# Learned estimates of DFT results for real and hypothetical materials (not calculations)

* double perovskite Sr$_{2}$ZnMoO$_{6}$ (I4/m), $\mathrm{In_{Zn}}$ center: ML-r²SCAN with HSE06 band edges (remark: further charges may be stable) (+/0) thermodynamic transition level above the valence band edge 3.2 eV
* LaAg(SeO$_{4}$)$_{2}$ (P-1), $\mathrm{V_{La}}$ center: ML-DD-RSH-CAM (remark: further charges may be stable) (+/0) thermodynamic transition level above the valence band edge 1.6 eV
* Mg$_{2}$VN$_{3}$ (Cmc2$_{1}$), $\mathrm{Al_{Mg}}$ center: ML-r²SCAN with HSE06 band edges (remark: further charges may be stable) (+/0) thermodynamic transition level above the valence band edge 2.6 eV
* H$_{27}$C$_{19}$SN$_{5}$O$_{12}$ (P-1), $\mathrm{Al_{i}}$ center: ML-DD-RSH-CAM (remark: further charges may be stable) (+/0) thermodynamic transition level above the valence band edge 3.8 eV
* chalcopyrite AgInTe$_{2}$, $\mathrm{In_{Ag}}$ center: ML-r²SCAN+rVV10 with HSE06 band edges (remark: further charges may be stable) (+/0) thermodynamic transition level above the valence band edge 0.9 eV
* rock-salt CdO, $\mathrm{Li_{i}}$ center: ML-HSE06 (remark: further charges may be stable) (+/0) thermodynamic transition level above the valence band edge 0.8 eV
* Al5C3N (P63/mmc), F on N's site: ML-r²SCAN with HSE06 band edges (remark: further charges may be stable) (+/0) thermodynamic transition level above the valence band edge 2.2 eV
* VOF$_{3}$ (P2$_{1}$/c), $\mathrm{H_{i}}$ center: ML-DD-RSH-CAM (remark: further charges may be stable) (+/0) thermodynamic transition level above the valence band edge 4.3 eV
* MgHg3Te4 (P-43m), F on Te's site: ML-HSE06 (remark: further charges may be stable) (+/0) thermodynamic transition level above the valence band edge 0.8 eV
* AgCa$_{3}$TlS$_{5}$ (P1), $\mathrm{Ca_{Ag}}$ center: ML-HSE06 (remark: further charges may be stable) (+/0) thermodynamic transition level above the valence band edge 1.4 eV
* ZnTe (P6$_{3}$mc), $\mathrm{Zn_{Te}}$ center: ML-r²SCAN with HSE06 band edges (remark: further charges may be stable) (+/0) thermodynamic transition level above the valence band edge 0.8 eV
* Zr$_{2}$SeS$_{3}$ (C2/m), $\mathrm{Sr_{S}}$ center: ML-r²SCAN+rVV10 with HSE06 band edges (remark: further charges may be stable) (+/0) thermodynamic transition level above the valence band edge 1.3 eV
* ZnSc2S4 (Fd-3m), Ir on Sc's site: ML-HSE06 (remark: further charges may be stable) (+/0) thermodynamic transition level above the valence band edge 0.6 eV
* BaCuScTe$_{2}$Se (Cmcm), $\mathrm{Mg_{Cu}}$ center: ML-HSE06 (remark: further charges may be stable) (+/0) thermodynamic transition level above the valence band edge 1.0 eV
* AgMgAlS3 (Cc), Bi on Al's site: ML-HSE06 (remark: further charges may be stable) (+/0) thermodynamic transition level above the valence band edge 0.7 eV
* Pb$_{2}$(BO$_{3}$)Br (P321), $\mathrm{C_{O}}$ center: ML-DD-RSH-CAM (remark: further charges may be stable) (+/0) thermodynamic transition level above the valence band edge 2.6 eV
* Al$_{2}$AsP (P3m1), $\mathrm{P_{Al}}$ center: ML-DD-RSH-CAM (remark: further charges may be stable) (+/0) thermodynamic transition level above the valence band edge 1.5 eV
* K2ZrSe3 (Cmc21), As on Se's site: ML-DD-RSH-CAM (remark: further charges may be stable) (+/0) thermodynamic transition level above the valence band edge 1.2 eV
* Y$_{3}$O$_{4}$ (C2/m), $\mathrm{O_{i}}$ center: ML-r²SCAN+rVV10 with HSE06 band edges (remark: further charges may be stable) (+/0) thermodynamic transition level above the valence band edge 0.2 eV
* As$_{2}$S$_{3}$ (P2$_{1}$/c), $\mathrm{Te_{As}}$ center: ML-HSE06 (remark: further charges may be stable) (+/0) thermodynamic transition level above the valence band edge 1.6 eV
* CaY$_{2}$Te$_{4}$ (P2/m), $\mathrm{Te_{Y}}$ center: ML-HSE06 (remark: further charges may be stable) (+/0) thermodynamic transition level above the valence band edge 0.5 eV
* Cs$_{5}$BiMo$_{4}$Se$_{16}$ (C2/c), $\mathrm{H_{i}}$ center: ML-r²SCAN with HSE06 band edges (remark: further charges may be stable) (+/0) thermodynamic transition level above the valence band edge 1.0 eV
* InAlN2 (Pmc21), interstitial H: ML-r²SCAN with HSE06 band edges (remark: further charges may be stable) (+/0) thermodynamic transition level above the valence band edge 2.5 eV
* terbium tantalum oxide (TbTaO4) (#15), Co_Ta center: ML-r²SCAN with HSE06 band edges (remark: further charges may be stable; 4f levels left out) (+/0) thermodynamic transition level above the valence band edge 1.0 eV
* CdBaSe$_{2}$ (Cm), $\mathrm{Se_{Ba}}$ center: ML-HSE06 (remark: further charges may be stable) (+/0) thermodynamic transition level above the valence band edge 0.5 eV
* Mg3ZnO4 (P-43m), F on O's site: ML-HSE06 (remark: further charges may be stable) (+/0) thermodynamic transition level above the valence band edge 4.3 eV
* Ag2HgGeTe2S2 (C2), F on Te's site: ML-HSE06 (remark: further charges may be stable) (+/0) thermodynamic transition level above the valence band edge 0.9 eV
* L-Mg$_{2}$NF, $\mathrm{Te_{N}}$ center: ML-r²SCAN with HSE06 band edges (remark: further charges may be stable) (+/0) thermodynamic transition level above the valence band edge 3.6 eV
* Hf$_{3}$Ni$_{4}$Bi$_{4}$ (I-42m), vanadium dopant on a Bi site: ML-r²SCAN with HSE06 band edges (remark: further charges may be stable) (+/0) thermodynamic transition level above the valence band edge 0.1 eV
* MgSe$_{2}$ (Pa-3), $\mathrm{Br_{Se}}$ center: ML-HSE06 (remark: further charges may be stable) (+/0) thermodynamic transition level above the valence band edge 0.6 eV
* CdSe (P6$_{3}$mc), $\mathrm{Cd_{i}}$ center: ML-r²SCAN with HSE06 band edges (remark: further charges may be stable) (+/0) thermodynamic transition level above the valence band edge 1.5 eV
* Bi$_{6}$HfO$_{8}$(PO$_{4}$)$_{2}$ (C2), $\mathrm{Cr_{Hf}}$ center: ML-r²SCAN with HSE06 band edges (remark: further charges may be stable) (+/0) thermodynamic transition level above the valence band edge 1.3 eV